Estimates from a network trained on simulations for possibly hypothetical materials (not first-principles results)

ML-r2SCAN+rVV10 shifted to the HSE06 gap predicts that C12H17F3Br7 (P-1) has an Abbe number of 32.8.
ML-r2SCAN shifted to the HSE06 gap gives Na2ZnH4 (Pnma, orthorhombic) an Abbe number of 24.4.
ML-r2SCAN shifted to the HSE06 gap gives Rb2Li3F5 (C2/m, monoclinic) an Abbe number of 107.
ML-r2SCAN+U+rVV10 shifted to the HSE06 gap gives Fe3Sb2Te4Br4 (Cmce, orthorhombic) an Abbe number of 5.54.
ML-r2SCAN+rVV10 shifted to the HSE06 gap gives K2Rb4Li6Ti3Se12 (P-1, triclinic) an Abbe number of 8.3.
ML-r2SCAN+rVV10 shifted to the HSE06 gap gives Li2H19C14N7O5 (P-1) an Abbe number of 25.1.
ML-r2SCAN+rVV10 shifted to the HSE06 gap predicts that Rb2BaThSe4 (P2/m, monoclinic) has an Abbe number of 11.8.
ML-r2SCAN+U shifted to the HSE06 gap predicts that Rb4MoF7 (C2/m, monoclinic) has an Abbe number of 66.
ML-r2SCAN+rVV10 shifted to the HSE06 gap gives C8H10Br2 (C2/c, monoclinic) an Abbe number of 33.2.
ML-r2SCAN shifted to the HSE06 gap gives NaHoO2 (P41212, tetragonal) an Abbe number of 43.6.
ML-r2SCAN+rVV10 shifted to the HSE06 gap predicts that C4H12F2Ga2N2O8Sb2 (P-1, triclinic) has an Abbe number of 41.0.
ML-r2SCAN shifted to the HSE06 gap predicts that FrCsNaMg2H7 (P212121, orthorhombic) has an Abbe number of 21.4.
ML-r2SCAN shifted to the HSE06 gap predicts that PbCa2Ti2O7 (I4/mmm, tetragonal) has an Abbe number of 20.4.
ML-r2SCAN+rVV10 shifted to the HSE06 gap predicts that C24H24MnN6O14S2 (P-1, triclinic) has an Abbe number of 19.3.
ML-r2SCAN shifted to the HSE06 gap gives Ba2SrTeO6 (I4/m, tetragonal) an Abbe number of 47.8.
ML-r2SCAN+rVV10 shifted to the HSE06 gap gives K3Ca3Zn3Br10Cl5 (P-1) an Abbe number of 36.2.